Predictions of a model fitted to DFT for known or invented materials (not simulated directly).

| Crystal | Space group | Method | Remark | Maximum zone-center phonon frequency (no LO-TO splitting) [1/cm] |
|---|---|---|---|---|
| Ti₃CdCs₂O₂F₁₂ | No. 44 | ML-PBEsol+U | without LO-TO splitting | 912 |
| InHF₂ | No. 58 | ML-DFT (r2SCAN) | without LO-TO splitting | 2429 |
| Zn₉Mn₃Si | No. 225 | ML-DFT (r2SCAN) | without LO-TO splitting | 314 |
| Pt₄Ba₄SeS₇ | No. 63 | ML-r2SCAN+rVV10 | without LO-TO splitting | 398 |
| Cs₉Mn₄Si₃Au₄ | No. 119 | ML-DFT (r2SCAN) | without LO-TO splitting | 372 |
| Au₉Bi₆Co₅O₃₀ | No. 4 | ML-DFT (r2SCAN) | without LO-TO splitting | 734 |
| Sr₃Ag₄B₆Ir₂ | No. 166 | ML-DFT (r2SCAN) | without LO-TO splitting | 917 |
| Na2Si2O5 | I41 | ML-DFT (r2SCAN) | without LO-TO splitting | 1128 |
| PdMn₂C₂ | No. 164 | ML-hybrid DFT (HSE06) | without LO-TO splitting | 931 |
| Cr₄Be₂MgCaO₁₆ | No. 194 | ML-DFT (r2SCAN) | without LO-TO splitting | 1118 |
| strontium magnesium tungstate (Sr₂MgWO₆) | No. 12 | ML-DFT (r2SCAN) | without LO-TO splitting | 856 |
| CuVTi₂Mg₃O₁₀ | No. 63 | ML-r2SCAN0 | without LO-TO splitting | 891 |
| MgAgBaF₆ | No. 12 | ML-DFT (r2SCAN) | without LO-TO splitting | 504 |
| Fe₂GaRhO₆ | No. 2 | ML-DFT (r2SCAN) | without LO-TO splitting | 698 |
| Ta₃SbP₆O₂₄ | No. 155 | ML-DFT (r2SCAN) | without LO-TO splitting | 1269 |
| Sn₄Li₉CF₂₆ | No. 148 | ML-r2SCAN+U | without LO-TO splitting | 853 |
| TiSnS₄ | No. 10 | ML-r2SCAN+rVV10 | without LO-TO splitting | 361 |
| Pb₅Si₄ZrO₁₅ | No. 160 | ML-DFT (r2SCAN) | without LO-TO splitting | 1038 |
| PdTi₄C₂ | No. 63 | ML-DFT (r2SCAN) | without LO-TO splitting | 638 |
| WNaKS₄ | No. 11 | ML-r2SCAN+rVV10 | without LO-TO splitting | 488 |
| AgScO2 | R-3m | ML-DFT (r2SCAN) | without LO-TO splitting | 638 |
| Sn₂Ga₂SrGe₂O₁₀ | No. 55 | ML-DFT (r2SCAN) | without LO-TO splitting | 871 |
| barium superoxide (Ba(O₂)₂) | No. 2 | ML-PBE0 | without LO-TO splitting | 1368 |
| GdTiTaO6 | Pna21 | ML-DFT (r2SCAN) | without LO-TO splitting | 856 |
| PuNiAg8F18 | C2/m | ML-DFT (r2SCAN) | without LO-TO splitting | 485 |
| VDyLa₈O₁₄ | No. 60 | ML-r2SCAN+U | without LO-TO splitting | 578 |
| Bi₄Al₈Nd₃O₂₃ | No. 115 | ML-r2SCAN+rVV10 | without LO-TO splitting | 788 |
| Al₂SbPo₃ | No. 11 | ML-r2SCAN+rVV10 | without LO-TO splitting | 337 |
| Rh₂Ga₃V₃Sc₄ | No. 229 | ML-DFT (r2SCAN) | without LO-TO splitting | 281 |
| Ga₂K₂GeS₆ | No. 43 | ML-DFT (r2SCAN) | without LO-TO splitting | 419 |
| Dy₄SrBaO₈ | No. 26 | ML-PBE0 | without LO-TO splitting | 629 |
| AlBO3 | P-62c | ML-DFT (r2SCAN) | without LO-TO splitting | 1348 |